# A fitted model's guesses

ML-HSE run on Ca1 Li1 O4 P1 (P31c, No. 159) finished: optical permittivity ε_opt = 2.5